ML-HSE06 hybrid DFT predicts that Ca$_3$Ag$_2$Au$_5$O$_{10}$ [R-3m] has an estimated band gap of 0.0 eV.
ML-r2SCAN meta-GGA gives Mn5Si3 [I4mm] an electrical resistivity at 300 K of 93 μΩ-cm.
ML-GGA-PBEsol predicts that the gadolinium monotelluride(10-12) surface [P6$_3$/mmc] has a WF of 3.0 eV.
ML-r2SCAN meta-GGA gives the crystalline Mo$_3$NbC$_4$–a-Al$_2$O$_3$ interface, with 4.5 interfacial O atoms per nm² (remark: a learned potential made the glass) an unrelaxed work of adhesion of 2.1 J/m^2.
ML-r2SCAN meta-GGA gives CZGSe [I-4] an optical permittivity ε$_{opt}$ of 12.
ML-r2SCAN meta-GGA predicts that the (010) surface of Y8Zn3B21O8 [Amm2] has a WF of 3.5 eV.
ML-r²SCAN with hybrid band edges gives amorphous Ge0.9Ti0.1O2 on GaN (remark: a learned potential made the glass; this method failed a lab check) a conduction-edge offset (barrier for electrons) of 1.1 eV.
ML-r2SCAN meta-GGA predicts that MnAg$_6$GePd$_6$Pt [P6$_3$/mmc] has a B$_0$ of 140 GPa.
ML-r²SCAN with HSE06 band edges gives the ScZn/Si (001) interface (remark: this method failed a lab check) an n-type Schottky barrier height of 0.1 eV.
ML-r²SCAN+U gives Mg$_2$Mo$_2$Pt$_3$O$_{13}$ [R-3m] a B$_0$ of 100 GPa.
ML-DD-r²SCANH with spin-orbit coupling predicts that InTi$_2$TaO$_8$ [P2/m] has an estimated band gap of 4.3 eV.
ML-r²SCAN+rVV10 predicts that a cubic Na (111)/orthorhombic InGaN$_2$ (010) [wurtzite (10-10)] junction (remark: this method failed a lab check) has a work of separation (WoS) of 1.4 J/m^2.
ML-r²SCAN+rVV10 predicts that CsMgNpS$_3$ [Cmcm] has a m$_h$* of 2.2 m_0.
ML-r²SCAN+rVV10 gives amorphous ZnO-P$_2$O$_5$ (31.6 mol% P$_2$O$_5$, balance ZnO) (remark: a learned potential made the glass) a Young modulus of 62 GPa.
ML-DD-r²SCANH with spin-orbit coupling gives C$_{16}$H$_{12}$O$_2$S$_2$ [P2$_1$/c] an estimated band gap of 4.5 eV.
ML-r²SCAN+rVV10 predicts that the (213) surface of In5Sb3O [I4/mcm] has a surface energy per unit area of 0.5 J/m^2.
ML-r2SCAN meta-GGA gives Ca12Ga6Au [Im-3] a shear modulus μ of 16 GPa.
ML-r2SCAN meta-GGA predicts that the Ta$_5$Ge$_2$B(321) surface [I4/mcm] has a surface energy per unit area of 2.6 J/m^2.
ML-r²SCAN+rVV10 on a learned potential's paths gives V$_{O}$ migration in Sr$_2$Lu$_2$O$_5$ [Cmc2$_1$] (ion charge: -2, path: the easiest) a barrier height for migration of 0.8 eV.
ML-r²SCAN+rVV10 gives amorphous B$_2$O$_3$-SrO (41.3 mol% SrO, balance B$_2$O$_3$) (remark: a learned potential made the glass) a formation energy of -2.8 eV atom⁻¹.
ML-r2SCAN meta-GGA gives CuSn$_2$MnSe$_4$ [Immm] a shear modulus μ of 25 GPa.
ML-r²SCAN+rVV10 with HSE06 band edges predicts that a W (110) contact to single-layer TiS$_3$ (remark: this method failed a lab check) has an n-type Schottky barrier height of -0.1 eV.
ML-r²SCAN+rVV10 gives amorphous Sb$_{64}$As$_{32}$Ge$_4$ (remark: a learned potential made the glass) a formation energy of 0.1 eV atom⁻¹.
ML-r2SCAN meta-GGA gives the Sb$_3$Zr–a-Al$_2$O$_3$ interface (remark: a learned potential made the glass; this method failed a lab check) an effective work function of 4.5 eV.
ML-RPBE predicts that the Pd$_3$Bi(100) surface [Pm-3m] has a DFT-RPBE adsorption energy E$_{ads}$ of H of -0.2 eV.
an ML model of a dielectric-dependent hybrid with spin–orbit coupling predicts that La$_{0.5}$Y$_{0.5}$Al$_{0.5}$Sc$_{0.5}$O$_3$/KTa$_{0.25}$Nb$_{0.75}$O$_3$, strained to SrTiO$_3$ (001) (remark: this method failed a lab check) has a valence band offset E$_v$(La$_{0.5}$Y$_{0.5}$Al$_{0.5}$Sc$_{0.5}$O$_3$) − E$_v$(KTa$_{0.25}$Nb$_{0.75}$O$_3$) of -0.1 eV.
ML-r2SCAN meta-GGA gives Li$_3$GaGeO$_5$ [Pna2$_1$] (at a temperature of 300 K) an isotopically pure lattice thermal conductivity of 13 W m-1 K-1.
ML-r²SCAN+rVV10 predicts that the neutral silver vacancy (VAg) in AgCd$_2$InSe$_4$ [I-42m] (Ag-rich limit) has a ΔE$_f$ of 0.9 eV.
ML-r²SCAN+U gives KNdMnWO6 [P4/nmm] a m$_h$* of 7 m_0.
ML-r²SCAN with hybrid band edges predicts that amorphous Zr0.7Ti0.3O2 on InGaAs2 (remark: a learned potential made the glass; this method failed a lab check) has a conduction-edge offset (barrier for electrons) of 1.9 eV.
an ML model of a learned potential predicts that amorphous Si70Al30 oxynitride with 37% N has a ρ of 2.7 g/cm^3.
ML-r²SCAN+rVV10 with HSE06 band edges predicts that a vanadium-on-copper antisite defect in Cu$_3$VS$_4$ [P-43m] (remark: further charges may be stable) has a (+1/0) charge transition level above the VBM of 0.8 eV.